According to ML-r²SCAN+rVV10, SiCaO$_{x}$N$_{y}$ glass (Si:Ca = 86:14, O:N = 93:7) (remark: a learned potential made the glass) has a Young's modulus of elasticity of 75 GPa.

According to ML-r²SCAN+D3, S$_{55}$Sb$_{14}$Te$_{31}$ glass (remark: a learned potential made the glass) has a formation energy of 0.01 eV/atom.

At the ML-HSE06 level, Ge$_{50}$Sb$_{13}$Se$_{19}$Te$_{18}$ glass (remark: a learned potential made the glass) shows a predicted band gap E$_{g}$ excluding band-tail states of 1.36 eV.

According to ML-r2SCAN, crystalline Mo$_{3}$Ta/a-Al$_{2}$O$_{3}$ (remark: a learned potential made the glass) has a work of separation with slabs frozen at the interface geometry of 2.44 J/m².

According to ML-HSE06, KC$_{4}$O$_{3}$SF$_{9}$ (space group P$\bar{1}$) has a predicted band gap of 7.79 eV.

At the ML-r2SCAN level, Ta$_{6}$Mg$_{2}$N (space group Fm$\bar{3}$m) shows a ħω_p of 3.54 eV.

At the ML-r2SCAN level, GdPdP (space group P6$_{3}$/mmc) shows a room-temperature resistivity of 42.2 micro-ohm cm.

At the ML-r²SCAN+rVV10 level, amorphous B73N27 at 2.911 g/cm³ (remark: a learned potential made the glass) shows a Young's modulus of elasticity of 518 GPa.

At the ML-r2SCAN level, largely disordered Pb3Ti on amorphous Al2O3 with 7 O/nm² between them (remark: a learned potential made the glass; this method failed a lab check) shows an effective gate work function φ$_{m}$,eff of 4.62 eV.

At the ML-r²SCAN+rVV10 level, CaZn$_{3}$Cd$_{4}$Se$_{8}$ (space group P1) shows a valence-band hole effective mass of 1.04 m_0.

According to ML-r²SCAN+rVV10 with HSE06 band edges, P63cm GdInO3(11-20) on I-42d CuGaSe2(101), fit 2 (remark: 4f levels left out) has a band offset VBM(GdInO$_{3}$) − VBM(CuGaSe$_{2}$) of -2.11 eV.

At the ML-r²SCAN with HSE06 band edges level, LaZn on InAlAs2(001) (remark: this method failed a lab check) shows a barrier height Φ$_{Bn}$ of 0.12 eV.

At the ML-r2SCAN level, Ba$_{11}$Sr$_{3}$ (space group Immm) shows a ħω_p of 1.24 eV.

According to ML-r2SCAN, SiAlO$_{x}$N$_{y}$ glass (Si:Al = 89:11, O:N = 81:19) (remark: a learned potential made the glass) has a formation energy of -2.50 eV/atom.

According to ML-PBEsol, a neutral O vacancy in AgNbO3 (space group R3c) (O-rich) has a formation energy of 4.24 eV.

At the ML-r2SCAN level, amorphous SiO2/HfO2 with an oxide layer of 75% V and 25% Ca (remark: a learned potential made the glass; this method failed a lab check; the HfO2 is largely crystalline) shows a change in threshold voltage of -0.361 V.

According to ML-r2SCAN, CaSeO$_{4}$ (space group P2$_{1}$/c) has an electron effective mass m* of 0.59 m_0.

According to ML-r2SCAN, Y$_{3}$RhC$_{4}$ (space group C2/m) has a mean linear CTE at room temperature of 7.8 ×10⁻⁶ K⁻¹.

According to ML-r²SCAN+rVV10, CdAgHgGe$_{3}$Te$_{5}$ (space group Amm2) has a modulus of rigidity of 17.6 GPa.

According to ML-r2SCAN, LaCa$_{2}$Zn$_{2}$ (space group P4/mbm) has a predicted band gap of 0.00 eV.

At the ML-r²SCAN+rVV10 level, the (031) surface of Y2LaIr (space group Pnma) shows a vacuum work function of 3.09 eV.

At the ML-PBEsol level, ZrTiZnB2 (space group P-6m2) shows a predicted band gap of 0.00 eV.

At the ML-r2SCAN level, Sc2Zr2N3 (space group C2/m) shows a modulus of rigidity of 121 GPa.

According to ML-r2SCAN, amorphous Al50Si43La7 oxynitride with 5% N (remark: a learned potential made the glass) has a predicted E$_{g}$ including tail states of 3.78 eV.